Surrogate-model predictions

Within ML-estimated HSE, As on S's site next to Sr on Zn's site in zinc-blende ZnS [F-43m] is found to have an E_b for (As_S-Sr_Zn)^+ formed from As_S^+ + Sr_Zn^0 (positive means attraction) of 0.28 eV. Within estimated HSE, the (Sn_Al + Na_i) complex in α-aluminum oxide (remark: shallow levels aren't counted) is found to have a transition level (2+/0) above E_v of 5.22 eV. Within estimated r²SCAN, Co migration by the interstitial mechanism in CaF2 [Fm-3m] (fluorite-type, charge 0) is found to have a migration barrier of 1.16 eV. The (Ge_Y + W_Y) complex in cubic yttria [Ia-3] was studied in estimated HSE (remark: shallow levels aren't counted), where its triple acceptor level (2−/3−) below E_c equals 0.3 eV. The (Vac_In + Cu_i) complex in bixbyite indium(III) oxide [Ia-3] was studied in ML-predicted HSE (remark: shallow levels aren't counted), where its double donor level (2+/+) above E_v equals 0.96 eV. Within surrogate HSE, the (B_Hf + Na_Hf) complex in polar orthorhombic hafnia [Pca2_1] (remark: shallow levels aren't counted) is found to have an acceptor level (0/−) below E_c of 4.98 eV. Within ML-estimated r²SCAN, the sulfur–vacancy pair moving on the nickel sublattice in fluorite-type nickel disilicide is found to have a migration barrier of 2.78 eV. Zirconium diffusing interstitially in bulk 2H-tungsten diselenide (q = +1) was studied in ML-r²SCAN, where its migration barrier equals 1.79 eV.